Estimates for ideal, clean interfaces

formula & theory & separation work [J/m²] \\
\hline
LuIr2(111) [Fd-3m]/Cu3Au(110) [Pm-3m] interface & ML-estimated r2SCAN+rVV10 & 3.47 \\
KI(100) [Fm-3m]/Cs2PtC2(11-20) [P-3m1] interface & ML-estimated r2SCAN+rVV10 & 0.42 \\